# Neural-network predictions

ML-r2SCAN+rVV10 run on C4H4O3N2 in P-1, No. 2 finished: shear elastic modulus = 8.3 GPa
ML-r2SCAN meta-GGA run on Dy2Cu12Al5(0001) surface in R-3m, No. 166 finished: hydrogen adsorption energy calculated with the r²SCAN functional = -0.75 eV
ML-r2SCAN with HSE06's shift run on amorphous Zr54Si18Sr16Hf12 oxynitride with 50% N (remark: a learned potential made the glass; this method failed a lab check) finished: estimated band gap energy by the Tauc method = 3.29 eV
ML-r2SCAN+rVV10 run on Fd-3m CoAl2O4(110) on Pnma YCrO3(001) (remark: this method failed a lab check) finished: work of separation = 3.56 J m-2